Surrogate-model predictions

{"compound": "orthorhombic InS (010) covered by cubic SiC₂N₄ (111)", "method": "surrogate r2SCAN+rVV10", "work of separation W_sep [J m-2]": 0.9}
{"compound": "cubic LaPb₃ (110) covered by tetragonal YSi₂ (001)", "method": "surrogate r2SCAN+rVV10", "work of separation W_sep [J m-2]": 1.5}
{"compound": "cubic YH₂ (111) covered by TiSi₂ (001) [Fddd]", "method": "surrogate r2SCAN+rVV10", "work of separation W_sep [J m-2]": 2.1}
{"compound": "P6222 TaGe2(10-10) on Fm-3m CoSi2(111)", "method": "surrogate r2SCAN+rVV10", "work of separation W_sep [J m-2]": 2.8}
{"compound": "F-43m NiMnSb(100) on F-43m ZnSe(100)", "method": "surrogate r2SCAN+rVV10", "remark": "this method failed a lab check: work of separation", "work of separation W_sep [J m-2]": 1.7}
{"compound": "B-terminated aluminium diboride-type ScB₂ (0001) with a Pd (001) overlayer", "method": "surrogate r2SCAN+rVV10", "remark": "this method has passed no lab check, and failed one on pairs that react", "work of separation W_sep [J m-2]": 4.9}
{"compound": "Os(0001) on Si3N4(0001) (α-silicon nitride structure)", "method": "surrogate r2SCAN+rVV10", "remark": "this method failed its lab check", "work of separation W_sep [J m-2]": 2.2}
{"compound": "rhombohedral NaNO₃ (0001) covered by tetragonal Ta₂Si (112)", "method": "surrogate r2SCAN+rVV10", "remark": "this method failed a lab check: work of separation", "work of separation W_sep [J m-2]": 3.4}
{"compound": "orthorhombic YAlO₃ (001) covered by monoclinic Lu₂WO₆ (101)", "method": "surrogate r2SCAN+rVV10", "work of separation W_sep [J m-2]": 2.4}
{"compound": "I4/mcm Pt3Ge(112) on Pm-3m BaNbO3(110)", "method": "surrogate r2SCAN+rVV10", "work of separation W_sep [J m-2]": 2.1}
{"compound": "Pd(001) on BeO(11−20) (wurtzite structure)", "method": "surrogate r2SCAN+rVV10", "remark": "this method failed a lab check: a work of adhesion's change between two substrates", "work of separation W_sep [J m-2]": 0.9}
{"compound": "P6422 TaSi2(0001) on P-3m1 Li2CeP2(0001)", "method": "surrogate r2SCAN+rVV10", "remark": "this method failed a lab check: work of separation", "work of separation W_sep [J m-2]": 1.2}
{"compound": "rhombohedral KLaTe₂ (0001) covered by hexagonal Co (0001)", "method": "surrogate r2SCAN+rVV10", "remark": "this method failed a lab check: work of separation", "work of separation W_sep [J m-2]": 0.4}
{"compound": "tetragonal CdSnAs₂ (100) covered by cubic TiN (100)", "method": "surrogate r2SCAN+rVV10", "remark": "this method failed a lab check: work of separation", "work of separation W_sep [J m-2]": 0.6}
{"compound": "tetragonal SrZnF₄ (112) covered by cubic Ta (110)", "method": "surrogate r2SCAN+rVV10", "remark": "this method failed a lab check: work of separation", "work of separation W_sep [J m-2]": 1.4}
{"compound": "cubic Mo₃Ge (110) covered by tetragonal Mo₃B₂ (201)", "method": "surrogate r2SCAN+rVV10", "work of separation W_sep [J m-2]": 4.8}
{"compound": "cubic TiRu (100) covered by rhombohedral B₁₃C₂ (011̄5)", "method": "surrogate r2SCAN+rVV10", "work of separation W_sep [J m-2]": 4.6}
{"compound": "orthorhombic Rb₂PtS₂ (001) covered by cubic Ag (100)", "method": "surrogate r2SCAN+rVV10", "remark": "this method failed a lab check: work of separation", "work of separation W_sep [J m-2]": 0.4}
{"compound": "Im-3m Nb(111) on P4/mbm YB4(100)", "method": "surrogate r2SCAN+rVV10", "work of separation W_sep [J m-2]": 3}
{"compound": "K(110) on Ta-ended TaN(10−12) (tungsten carbide structure)", "method": "surrogate r2SCAN+rVV10", "remark": "this method has passed no lab check, and failed one on pairs that react", "work of separation W_sep [J m-2]": 1.2}
{"compound": "rutile-type ZnF₂ (110) with a TiAl (101) overlayer", "method": "surrogate r2SCAN+rVV10", "remark": "this method failed a lab check: a work of adhesion's change between two substrates", "work of separation W_sep [J m-2]": 1.2}
{"compound": "cubic AlAs (110) covered by tetragonal AgGaS₂ (101)", "method": "surrogate r2SCAN+rVV10", "work of separation W_sep [J m-2]": 0.8}
{"compound": "tetragonal Ca₄P₂O (001) covered by tetragonal FePt (001)", "method": "surrogate r2SCAN+rVV10", "remark": "this method failed a lab check: work of separation", "work of separation W_sep [J m-2]": 1.8}
{"compound": "orthorhombic ZnAs (100) covered by cubic HfMo₂ (100)", "method": "surrogate r2SCAN+rVV10", "remark": "this method failed a lab check: work of separation", "work of separation W_sep [J m-2]": 3.5}